Estimated by a model fitted to DFT

Cmcm ScSi(111) on Ibam Ti6Ge5(010) by surrogate r2SCAN+rVV10 => work of separation 2.4 J m-2
In(101) on an O-terminated PtCoO2(0001) (delafossite type) substrate by surrogate r2SCAN+rVV10 (remark: this method has passed no lab check, and failed one on pairs that react) => work of separation 2.79 J m-2
Pt3Si(10-1) (C2/m)/YSi(001) (Cmcm) interface by surrogate r2SCAN+rVV10 => work of separation 3.32 J m-2
Ni(111) on a BaO-terminated BaSnO3(001) (cubic perovskite type) substrate by surrogate r2SCAN+rVV10 (remark: this method failed a lab check: a work of adhesion's change between two substrates) => work of separation 0.84 J m-2
P6/mmm NbB2(10-11) on Pnnm PtGe2(110) by surrogate r2SCAN+rVV10 => work of separation 1.6 J m-2
Y5Si3(10-10) (P6_3/mcm)/MoTe2(0001) (P6_3/mmc) interface by surrogate r2SCAN+rVV10 (remark: this method failed a lab check: work of separation) => work of separation 1.23 J m-2
ZnF2(101) (P4_2/mnm)/MgO2H2(0001) (P-3m1) interface by surrogate r2SCAN+rVV10 => work of separation 0.44 J m-2
F-43m GaN(110) on I-42d AgInTe2(110) by surrogate r2SCAN+rVV10 => work of separation 0.95 J m-2
YNi2(110) (Fd-3m)/DyH2(110) (Fm-3m) interface by surrogate r2SCAN+rVV10 => work of separation 2.39 J m-2
Ta2C(01-11) (P-3m1)/YPt2(110) (Fd-3m) interface by surrogate r2SCAN+rVV10 => work of separation 3.56 J m-2
MgF2(110) (P4_2/mnm)/Te(10-10) (P3_121) interface by surrogate r2SCAN+rVV10 => work of separation 0.22 J m-2
Ni3Sn4(001) (C2/m)/InS(100) (Pnnm) interface by surrogate r2SCAN+rVV10 (remark: this method failed a lab check: work of separation) => work of separation 0.8 J m-2
Tm(0001) (P6_3/mmc)/CdBr2(0001) (P6_3mc) [4H polytype] interface by surrogate r2SCAN+rVV10 (remark: this method failed a lab check: work of separation) => work of separation 1.13 J m-2
TaSi2(0001) (P6_422)/ThTe(111) (Pm-3m) interface by surrogate r2SCAN+rVV10 => work of separation 2.59 J m-2
Ni(001) on Nb2O5(111) (B-type pentoxide structure) by surrogate r2SCAN+rVV10 (remark: this method failed a lab check: a work of adhesion's change between two substrates) => work of separation 1.71 J m-2
Ag(110) (Fm-3m)/Bi4Si3O12(110) (I-43d) interface by surrogate r2SCAN+rVV10 (remark: this method failed a lab check: work of separation) => work of separation 0.75 J m-2
Pd(111) on a MoSi2(001) (molybdenum disilicide type) substrate by surrogate r2SCAN+rVV10 (remark: this method has passed no lab check, and failed one on pairs that react) => work of separation 4.87 J m-2
Zr5Ge3(0001) (P6_3/mcm)/BaMg2Sb2(0001) (P-3m1) interface by surrogate r2SCAN+rVV10 (remark: this method failed a lab check: work of separation) => work of separation 2.31 J m-2
NbAu2(11-20) (P6/mmm)/ZrSi2(021) (Cmcm) interface by surrogate r2SCAN+rVV10 => work of separation 3.28 J m-2
Y3Ge4(001) (Cmcm)/Cu2CdSiSe4(010) (Pmn2_1) interface by surrogate r2SCAN+rVV10 (remark: this method failed a lab check: work of separation) => work of separation 0.98 J m-2
Pt3Sn(111) on a N-terminated MoN(11−20) (δ-MoN type) substrate by surrogate r2SCAN+rVV10 (remark: this method has passed no lab check, and failed one on pairs that react) => work of separation 1.36 J m-2
Fm-3m AcH2(110) on Im-3m Cr(110) by surrogate r2SCAN+rVV10 => work of separation 1.77 J m-2
Pna21 ZnCl2(110) on P63mc AlN(10-10) by surrogate r2SCAN+rVV10 => work of separation 1.07 J m-2
Bi2O2S(021) (Pnnm)/Sr2NBr(0001) (R-3m) interface by surrogate r2SCAN+rVV10 => work of separation 0.49 J m-2